Machine-learning estimates for possibly hypothetical materials (not calculations):

ML-r2SCAN predicts that CsAs3O8 (C2/c) has a K0 of 65 GPa.
an ML model of a dielectric-dependent hybrid + SOC gives the interface of Sr0.5Ba0.5TiO3 with NaTaO3 on NaNbO3(001) (remark: this method failed a lab check) an Ev(Ba0.5Sr0.5TiO3) - Ev(NaTaO3) of 0.73 eV.
ML-r2SCAN with HSE06 band edges gives a Li-on-Zn substitution (Li_Zn) in CaZnSeTe (R3m) (remark: further charges may be stable) a (−/0) defect level above the top of the valence band of 0.30 eV.
ML-r2SCAN predicts that a neutral Yb vacancy (V_Yb) in YbGa2N2 (P6_3/mmc) (Yb-rich regime) has a ΔEf of 2.51 eV.